Estimated by a model fitted to DFT

[surrogate HSE06] HfO2 (Pca21), nearest-neighbor pair of Te in place of one O atom and Al at a Hf site: binding energy of the pair in charge state -1 = 1.33 eV